Estimates, from a fitted model

# ML-estimated Debye characteristic temperature [K]; ML-estimated atomic volume [Å³ per atom]
LuSnPd is 250, 20.8
Ba<sub>2</sub>CeMgTi<sub>2</sub>Sb<sub>6</sub> is 210, 29.3
PdCu$_{4}$Tb is 300, 14.88
Au<sub>0.27</sub>Cu<sub>0.73</sub>Te<sub>2</sub> is 200, 25.6
Mn<sub>2.15</sub>Ir<sub>5</sub>B<sub>1.92</sub>Si<sub>0.08</sub> is 300, 12.38
Y<sub>3</sub>Ge is 280, 27.4
AlZn<sub>2</sub> is 350, 15.51
La<sub>6</sub>MgSb<sub>15</sub> is 220, 29.4
HfNbScVZr is 220, 20.3
AlNiBN is 660, 9.28
Ca<sub>2</sub>HIrC<sub>3</sub> is 350, 14.53
LuAg<sub>2</sub> is 230, 20.1
cubic LiGePt<sub>2</sub> (Fm-3m) is 210, 13.63
SrPt<sub>4</sub>Si<sub>12</sub> is 300, 16.45
GdGa<sub>2</sub>Sn is 250, 21.7
FePAg is 330, 14.28
Ho<sub>0.01</sub>Y<sub>0.99</sub> is 240, 33.4
Ni<sub>4</sub>Al<sub>3</sub>N<sub>2</sub> is 480, 10.77
SmTl$_{9}$Se$_{6}$ is 120, 29.4
C<sub>5</sub>As<sub>2</sub>O is 260, 15.99
Al<sub>0.97</sub>In<sub>0.03</sub>P is 510, 20.7
LaGe<sub>3</sub> is 290, 21.6
cubic Cr<sub>19</sub>Cu<sub>9</sub>Fe<sub>19</sub>Pt<sub>34</sub>Co<sub>19</sub> (Fm-3m) is 320, 13.29
orthorhombic As<sub>2</sub>Cr (Pnnm) is 430, 16.29
Zn2Si0.92Ge0.08O4 (R-3) is 430, 12.55
CaCrP2Rh is 370, 15.97
Be<sub>2</sub>Nd<sub>2</sub>GeSeO<sub>6</sub> is 440, 13.78
cubic CeZn<sub>13</sub> (Fm-3c) is 340, 16.10
YbAs2Pd4 is 210, 16.58
Au<sub>3</sub>ScTa is 230, 17.61
ZrTaNb is 190, 19.93
neodymium palladium phosphide NdPd4P4 (P42/nmc) is 300, 16.45